These calculated values have been blurred a little, so none is exact

| formula | symmetry | case | theory | result |
|---|---|---|---|---|
| Ag | Fm-3m, #225 | vacancy-assisted diffusion of substitutional palladium on silver sites, fcc | approximate r2SCAN | migration barrier (in all three dimensions) 1.23 eV |
| SnO2 | P4_2/mnm, #136 | gallium hopping between interstitial positions, rutile, triply positive | approximate HSE06 | migration barrier (along [0 0 1]) 0.14 eV |
| Y2O3 | Ia-3, #206 | aluminum hopping between interstitial positions, bixbyite, singly positive | approximate r2SCAN | migration barrier (in all three dimensions) 0.76 eV |
| Al2O3 | R-3c | Hf migration by the interstitial mechanism, corundum, charge +2 | approximate HSE06 | migration barrier (along [0 0 1]) 2.96 eV |